Properties predicted by machine learning for known or invented materials:

## Ni2SnO4 (Fd-3m), (310) surface
ML-r²SCAN+U results
surface energy: 1.63 J/m²